Estimates for ideal, clean interfaces

compound	theory	remark	result
Ca(001)/Li2O(111) (antifluorite structure) interface	ML-estimated r2SCAN+rVV10	this method failed a lab check: a work of adhesion's change between two substrates	interfacial cleavage energy 0.42 J/m^2
rhombohedral PdCoO2(01-12)/hexagonal NiSb(10-11) stack	ML-estimated r2SCAN+rVV10	-	work of separation (WoS) 1.85 J/m^2
orthorhombic NiSi(001)/CsCl-type HoMg(100) stack	ML-estimated r2SCAN+rVV10	-	work of separation (WoS) 3.33 J/m^2
rhombohedral Cs2O(0001)/hexagonal GaS(0001) stack	ML-estimated r2SCAN+rVV10	-	work of separation (WoS) 0.31 J/m^2
orthorhombic In4Te3(010)/cubic C(111) stack	ML-estimated r2SCAN+rVV10	-	work of separation (WoS) 1.41 J/m^2
tetragonal TiAl(110)/orthorhombic CuSe2(010) stack	ML-estimated r2SCAN+rVV10	-	work of separation (WoS) 2.61 J/m^2
hexagonal Ti2AlC(0001)/face-centered cubic Pt(110) stack	ML-estimated r2SCAN+rVV10	-	work of separation (WoS) 5.89 J/m^2
rhombohedral KPrS2(10-14)/tetragonal ZnSnAs2(110) stack	ML-estimated r2SCAN+rVV10	-	work of separation (WoS) 0.53 J/m^2
P63/mmc Ru(0001) on Pm-3m ScAl3(110)	ML-estimated r2SCAN+rVV10	-	work of separation (WoS) 3.81 J/m^2
L12 VRh3(100)/γ-Ni(100) stack	ML-estimated r2SCAN+rVV10	-	work of separation (WoS) 5.16 J/m^2
MAX-phase V2GaC(0001)/orthorhombic Ca2Ge(001) stack	ML-estimated r2SCAN+rVV10	this method failed a lab check: work of separation	work of separation (WoS) 2.2 J/m^2
3C-Ag(110)/face-centered cubic Al(100) stack	ML-estimated r2SCAN+rVV10	-	work of separation (WoS) 2.09 J/m^2
Fm-3m Pd(111) on R-3 SbI3(0001)	ML-estimated r2SCAN+rVV10	this method failed a lab check: work of separation	work of separation (WoS) 1.04 J/m^2
C11b TaNi2(001)/trigonal CdAs2O6(10-10) stack	ML-estimated r2SCAN+rVV10	this method failed a lab check: work of separation	work of separation (WoS) 3.17 J/m^2
NaCl-type GdSb(100)/rhombohedral Ti8C5(0001) stack	ML-estimated r2SCAN+rVV10	-	work of separation (WoS) 2.84 J/m^2
cubic MgPd(110)/oP10-CrB4(100) stack	ML-estimated r2SCAN+rVV10	-	work of separation (WoS) 3.05 J/m^2
cubic TmAu(110)/rhombohedral B6As(10-11) stack	ML-estimated r2SCAN+rVV10	this method failed a lab check: work of separation	work of separation (WoS) 2.78 J/m^2
Pnnm Ti2Se(100) on I4/mmm MoSi2(001)	ML-estimated r2SCAN+rVV10	-	work of separation (WoS) 2.91 J/m^2
hexagonal Nb3Te4(10-10)/hexagonal Ti(10-11) stack	ML-estimated r2SCAN+rVV10	-	work of separation (WoS) 2.46 J/m^2
orthorhombic YGe3(010)/orthorhombic Ru5Si3(110) stack	ML-estimated r2SCAN+rVV10	-	work of separation (WoS) 4.07 J/m^2
P6/mmm MgB2(0001) on Pm-3m PdCu3(100)	ML-estimated r2SCAN+rVV10	-	work of separation (WoS) 4.16 J/m^2
orthorhombic YGe3(010)/hexagonal Ti2AlC(0001) stack	ML-estimated r2SCAN+rVV10	-	work of separation (WoS) 4.09 J/m^2
Ir(001) on SrO-ended SrTiO3(001) (cubic perovskite structure)	ML-estimated r2SCAN+rVV10	this method failed a lab check: a work of adhesion's change between two substrates	interfacial cleavage energy 1.23 J/m^2
B2 LiTl(110)/rhombohedral Al2O3(0001) stack	ML-estimated r2SCAN+rVV10	this method failed a lab check: work of separation	work of separation (WoS) 1.59 J/m^2